compound & space group & theory & result \\
\hline
KCu₂TaSe₄ & #4 & ML-r2SCAN & r2SCAN electronic dielectric constant 5.5 \\
KScTe₂ & #140 & ML-r2SCAN & r2SCAN electronic dielectric constant 5.9 \\
SrGaAsSe & #36 & ML-r2SCAN & r2SCAN electronic dielectric constant 8.0 \\
Na₆Zn₃Ge₃B₄O₁₈ & #111 & ML-r2SCAN & electronic dielectric constant 2.8 \\